Surrogate-model predictions

beryllium oxide [P6₃mc, hexagonal], Ruᵢ migration, wurtzite, q=+2 by ML-predicted HSE06 -> migration barrier 2.25 eV
silicon carbide [F4̄3m, cubic], Wᵢ migration, 3C, q=0 by ML-estimated r2SCAN -> migration barrier 2.02 eV
AlN [P63mc], Pt migration by the interstitial mechanism, wurtzite, charge +2 by estimated HSE06 -> migration barrier 1.74 eV
alumina [C2/m, monoclinic], aluminum-vacancy-assisted migration of aluminum-site potassium, θ-phase, q=-5 by estimated r2SCAN -> migration barrier 2.82 eV
Ge [Fd-3m], O migration by the vacancy mechanism, diamond-cubic, on Ge's site, paired with a vacancy of Ge, charge -2 by surrogate r2SCAN -> migration barrier 1.28 eV
zinc oxide, Ruᵢ migration, q=+3 by ML-predicted r2SCAN -> migration barrier 1.15 eV
BN [F-43m], Ge migration by the vacancy mechanism, zinc-blende, on B's site, paired with a vacancy of B, charge -2 by ML-estimated r2SCAN -> migration barrier 3.72 eV
boron arsenide [F4̄3m, cubic], Hᵢ migration, zinc-blende, q=-1 by ML-HSE06 -> migration barrier 1.09 eV
zirconium silicate [I4₁/amd, tetragonal], oxygen-vacancy-assisted migration of oxygen-site selenium, zircon-type, q=+2 by ML-predicted HSE06 -> migration barrier 3.04 eV
lanthanum aluminate [R3̄c, rhombohedral], Coᵢ migration, rhombohedral, q=+1 by estimated r2SCAN -> migration barrier 2.14 eV
GaN [P63mc], Se migration by the vacancy mechanism, wurtzite, on N's site, paired with a vacancy of N, charge +2 by ML-r2SCAN -> migration barrier 4.25 eV
scandium oxide [Ia3̄, cubic], scandium-vacancy-assisted migration of scandium-site silver, bixbyite, q=-4 by ML-predicted r2SCAN -> migration barrier 2.32 eV
ZnTe [F-43m], Bi migration by the interstitial mechanism, zinc-blende, charge +1 by ML-HSE06 -> migration barrier 0.96 eV
gallium arsenide, gallium-vacancy-assisted migration of gallium-site rhenium, q=-1 by surrogate r2SCAN -> migration barrier 2.27 eV
TiO2 [I41/amd], Te migration by the vacancy mechanism, anatase, on O's site, paired with a vacancy of O, charge +2 by ML-r2SCAN -> migration barrier 2.44 eV
hafnium oxide [P2₁/c, monoclinic], Wᵢ migration, monoclinic, q=+6 by ML-r2SCAN -> migration barrier 2.45 eV
zinc selenide, Auᵢ migration, q=-1 by ML-estimated r2SCAN -> migration barrier 0.75 eV
La2O3 [P-3m1], Cu migration by the vacancy mechanism, hexagonal, on La's site, paired with a vacancy of La, charge -4 by ML-predicted r2SCAN -> migration barrier 1.66 eV
lithium tantalate [R3c, rhombohedral], oxygen-vacancy-assisted migration of oxygen-site selenium, rhombohedral, q=0 by ML-r2SCAN -> migration barrier 3.53 eV
cobalt disilicide [Fm3̄m, cubic], silicon-vacancy-assisted migration of silicon-site molybdenum, fluorite-type by ML-estimated r2SCAN -> migration barrier 2.1 eV
HfZrO4 [Pc], Y migration by the interstitial mechanism, ordered ferroelectric, charge +1 by ML-predicted HSE06 -> migration barrier 1.88 eV
gallium phosphide, Wᵢ migration, q=+3 by surrogate r2SCAN -> migration barrier 1.86 eV
cadmium telluride, interstitial vanadium diffusion, q=0 by ML-predicted HSE06 -> migration barrier 0.75 eV
calcium fluoride [Fm3̄m, cubic], calcium-vacancy-assisted migration of calcium-site hafnium, fluorite-type, q=-2 by ML-estimated r2SCAN -> migration barrier 2.47 eV
disilicon dinitride oxide [Cmc2₁, orthorhombic], Mnᵢ migration, orthorhombic, q=+2 by estimated HSE06 -> migration barrier 0.37 eV
Si [Fd-3m], Cr migration by the interstitial mechanism, diamond-cubic, charge -1 by surrogate HSE06 -> migration barrier 0.79 eV
titanium carbide [Fm3̄m, cubic], titanium-vacancy-assisted migration of titanium-site gallium, rock-salt by estimated r2SCAN -> migration barrier 5.07 eV
carbon [Fd3̄m, cubic], carbon-vacancy-assisted migration of carbon-site sulfur, diamond-cubic, q=+1 by ML-HSE06 -> migration barrier 7.78 eV
strontium titanate [I4/mcm, tetragonal], Nᵢ migration, tetragonal, q=+5 by estimated HSE06 -> migration barrier 1.84 eV
YF3 [Pnma], As migration by the interstitial mechanism, orthorhombic, charge -1 by ML-HSE06 -> migration barrier 0.66 eV
germanium dioxide [P4₂/mnm, tetragonal], Hᵢ migration, rutile, q=-1 by ML-estimated r2SCAN -> migration barrier 0.85 eV
TaC [Fm-3m], H migration by the vacancy mechanism, rock-salt, on Ta's site, paired with a vacancy of Ta by ML-estimated r2SCAN -> migration barrier 3.36 eV